ML-r2SCAN with HSE06 band edges predicts that antisite Nb on the Ge sublattice in Ge1 Nb1 O4 [P21/c, No. 14] (in the growth that favours it most) (remark: further charges may be stable) has a midgap formation energy of 0.3 eV.
ML-r2SCAN with HSE06 band edges predicts that a Ca atom occupying an Y lattice site in O6 Sc1 Y3 [Ia-3, No. 206] (in the growth that favours it most) (remark: further charges may be stable) has a midgap formation energy of -0.1 eV.
an ML model of the study of a defect (r2SCAN+rVV10, against HSE06's band edges) gives Na on Ca's site in CsRbCaBr4 [I4mm] (remark: further charges may be stable) a defect formation energy (DFE) with EF at the center of the band gap, under defect-favoring growth conditions of -0.1 eV.
ML-r2SCAN+rVV10 with HSE06 band edges gives a F atom occupying a Se lattice site in Se2 Sr1 Te1 [Pm, No. 6] (in the growth that favours it most) (remark: further charges may be stable) a midgap formation energy of 1.3 eV.
ML-r2SCAN+rVV10 with HSE06 band edges predicts that a Li atom occupying a Zn lattice site in Al5 In1 Se12 Zn3 [C2, No. 5] (in the growth that favours it most) (remark: further charges may be stable) has a midgap formation energy of 0.2 eV.
ML-r2SCAN+rVV10 with HSE06 band edges predicts that an interstitial H atom in Cd3 S1 Se2 [Cc, No. 9] (in the growth that favours it most) (remark: further charges may be stable) has a midgap formation energy of 1.3 eV.
ML-r2SCAN with HSE06 band edges gives Ti on Hg's site in HgTi2O5 [P-1] (in the growth that favours it most) (remark: further charges may be stable) a midgap formation energy of 0.6 eV.
ML-r2SCAN with HSE06 band edges predicts that a F monovacancy in Bi2 F2 K2 O9 Te3 [I-42m, No. 121] (in the growth that favours it most) (remark: further charges may be stable) has a midgap formation energy of 0.4 eV.